Values estimated by a neural network for possibly hypothetical materials.

- Th3Zr9Ge4C8 [P63/mmc]: ML-r2SCAN mean linear CTE at room temperature 7 ppm/°C
- La2Ir4GaGe3 [P3m1]: ML-r2SCAN formation energy -0.8 eV per atom
- YNi2Ga2 [I4/mmm]: ML-r2SCAN electrical resistivity at 300 K 21 μΩ cm
- YAlAs2(100) surface [Pna21]: ML-r2SCAN ionisation energy 4.7 eV
- Gd5Se2S3O15F5 [P3]: ML-r2SCAN electron effective mass m* 20 m_e
- Li2ThMoO6 [Pna21]: ML-HSE06 estimated E_gap 4.3 eV
- C18H18N2 [P-1]: ML-r²SCAN+rVV10 electron effective mass m* 4 m_e
- BeGaSbTe [R3m]: ML-HSE06 total (electronic + ionic) dielectric constant 11
- Cu2CdSiSeS3 [Cm], substitutional Mg on the Cu site (Mg_Cu): ML-r²SCAN with HSE06 band edges (remark: further charges may be stable) ε(1+/0) − Ev 2.1 eV
- amorphous Co42Ni36Si22 alloy (at.%): ML-r2SCAN (remark: a learned potential made the glass) gravimetric density 7.9 g cm⁻³
- a-Sn21As44Sb35 (at.%): ML-r²SCAN with HSE06's shift (remark: a learned potential made the glass; this method failed a lab check) estimated optical gap E_opt from Tauc extrapolation 0.3 eV
- LiTaTe2 [P63/mmc], at 300 K: ML-r²SCAN+rVV10 lattice thermal conductivity without isotope scattering 5 W/(m K)
- Tc8PdSb [R-3m]: ML-r2SCAN shear modulus G 93 GPa
- Ca4Ti3O10 [I4/mmm]: ML-r2SCAN high-frequency dielectric constant 5.1
- amorphous Fe58B26Zr16: ML-r2SCAN (remark: a learned potential made the glass) formation energy -0.1 eV per atom
- Y2BC2(101) surface [I4/mmm]: ML-r²SCAN+rVV10 WF 2.5 eV
- Sb(0001)/1L-ZrNCl junction: ML-r²SCAN+rVV10 work of adhesion W_adh for rigid separation 0.2 J/m^2
- AlSi2S [P-3m1]: ML-r2SCAN electronic dielectric permittivity εel (r2SCAN meta-GGA) 7.5
- SrTa3O4 [Pbcm]: ML-PBEsol bulk modulus 202 GPa
- CaPb3W4O16 [P-4]: ML-r2SCAN electron effective mass m* 2.2 m_e
- SrIn2GeO6 [R-3]: ML-r2SCAN (remark: without LO-TO splitting) ω_max(Γ) 632 cm-1
- a-Si0.59Sc0.21Y0.2O1.28N0.34: ML-HSE06 (remark: a learned potential made the glass) estimated bandgap with tail states 4.6 eV
- β-Al0.5In0.25Ga1.25O3/β-(ScxGa1−x)2O3 (x = 0.125) heterojunction grown on β-In0.25Ga1.75O3(010): an ML model of a dielectric-dependent hybrid + SOC (remark: this method failed a lab check) CBO (β-Sc0.25Ga1.75O3 − β-Al0.5In0.25Ga1.25O3) 0.0 eV
- Ti4AlSn(114) surface [I4/mcm]: ML-r2SCAN WF 4.1 eV